Machine-learning estimates, not calculations

Q: What does ML-HSE give for a S(O)-Sc(Ge) pair in α-quartz GeO2 [P3121, no. 152]?
A: The pairing energy (positive = bound) for (S(O)-Sc(Ge))^3+ formed from S(O)^2+ + Sc(Ge)^+ is 3.18 eV.

Task: estimate the estimated HSE result for an Au(Ge)-O(i) pair in Ge-I.
Answer: pairing energy (positive = bound) for n-type limit, E_F = E_c 0.34 eV

Q: What does surrogate HSE give for a Nb(Mg)-H(i) pair in MgO [Fm-3m, no. 225]?
A: The pairing energy (positive = bound) for (Nb(Mg)-H(i))^- formed from Nb(Mg)^0 + H(i)^- is 0.84 eV.

Q: What does ML-HSE give for a Na(Si)-Fe(i) pair in zircon (ZrSiO4)?
A: The pairing energy (positive = bound) for (Na(Si)-Fe(i))^0 formed from Na(Si)^2- + Fe(i)^2+ is 3.29 eV.

Task: estimate the estimated HSE result for a Ba(Y)-V(O) pair in cubic Y2O3 [Ia-3, no. 206].
Answer: pairing energy (positive = bound) for n-type limit, E_F = E_c -0.02 eV

Q: What does ML-predicted HSE give for a Be(Zr)-La(Zr) pair in ordered Hf0.5Zr0.5O2 [Pc, no. 7] (alloy in an ordered configuration)?
A: The pairing energy (positive = bound) for (Be(Zr)-La(Zr))^0 formed from Be(Zr)^+ + La(Zr)^- is 1.53 eV.

Task: estimate the estimated HSE result for a Ge(Al)-Mo(Al) pair in alpha-Al2O3.
Answer: pairing energy (positive = bound) for (Ge(Al)-Mo(Al))^4+ formed from Ge(Al)^+ + Mo(Al)^3+ -1.45 eV

Task: estimate the surrogate HSE result for Cl on P's site next to Y on Ga's site in zinc-blende GaP [F-43m].
Answer: pairing energy (positive = bound) for E_F = E_v + E_g/2 0.4 eV

Q: What does ML-estimated HSE give for an O(Se)-Ti(W) pair in 2H-WSe2 [P63/mmc, no. 194]?
A: The pairing energy (positive = bound) for p-type limit, E_F = E_v is 0.4 eV.

Task: estimate the ML-estimated HSE result for a Be(In)-Ga(In) pair in bixbyite In2O3 [Ia-3, no. 206].
Answer: pairing energy (positive = bound) for neutral defects 0.12 eV

Q: What does ML-estimated HSE give for a V(Ge)-Cr(i) pair in zinc-blende Si0.5Ge0.5 [F-43m, no. 216] (alloy in an ordered configuration)?
A: The pairing energy (positive = bound) for (V(Ge)-Cr(i))^0 formed from V(Ge)^- + Cr(i)^+ is 2.52 eV.

Task: estimate the ML-estimated HSE result for a C(Si)-P(Si) pair in diamond cubic Si [Fd-3m, no. 227].
Answer: pairing energy (positive = bound) for (C(Si)-P(Si))^0 formed from C(Si)^0 + P(Si)^+ + e⁻ -0.09 eV

Task: estimate the ML-estimated HSE result for Re on Ti's site next to Sc on Ti's site in anatase TiO2 [I41/amd].
Answer: pairing energy (positive = bound) for Fermi level at the host's own trapped hole's level -0.13 eV

Q: What does ML-predicted HSE give for an As(N)-F(N) pair in wurtzite GaN [P63mc, no. 186]?
A: The pairing energy (positive = bound) for neutral defects is 0.84 eV.

Task: estimate the ML-HSE result for an Al(Mo)-V(S) pair in 2H-MoS2.
Answer: pairing energy (positive = bound) for n-type limit, E_F = E_c -0.34 eV

Task: estimate the ML-predicted HSE result for a Be(i)-O(i) pair in 4H-SiC [P63mc, no. 186].
Answer: pairing energy (positive = bound) for (Be(i)-O(i))^0 formed from Be(i)^0 + O(i)^0 2.09 eV